According to ML-r²SCAN, cubic Co3Hf (I-43m) (remark: without LO-TO splitting) has a top optical phonon of 301 cm⁻¹. At the ML-r²SCAN level, hexagonal Al3Ga2Sr3 (P63/mmc) shows an energy of formation of -0.39 eV per atom.